Estimates from a network trained on simulations for possibly hypothetical materials.

Compound & Space group & Case & Functional & Remark & Result \\
\hline
V3Sb on ZnS(001) & - & - & ML-r2SCAN & - & interface energy per unit area 0.8 J/m^2 \\
CdHPO3 & R-3 & - & ML-r2SCAN & - & m$_e$* 0.6 m0 \\
As3 Br5 O20 P2 Th5 & C2/m & - & ML-HSE06 & - & ε$_s$ 14 \\
CaMgFe2 & Pmma & - & ML-r2SCAN & - & predicted bandgap 0.0 eV \\
Ag(111) on SiO2(111) (α-cristobalite structure) & - & - & ML-r²SCAN+rVV10 & this method failed a lab check & interfacial work of separation 0.6 J/m^2 \\
Au4 Te1 Y5 & P4/mmm & - & ML-r2SCAN & - & shear modulus 31 GPa \\
Cu$_3$Au(111)/NiSi$_2$(111) & - & - & ML-r²SCAN+rVV10 & this method failed a lab check & interfacial work of separation 2.5 J/m^2 \\
As2 Ni2 O8 Ra1 & R$\bar{3}$ & neutral vacant oxygen site (VO), O-rich & ML-r²SCAN+U & - & defect formation energy 2.5 eV \\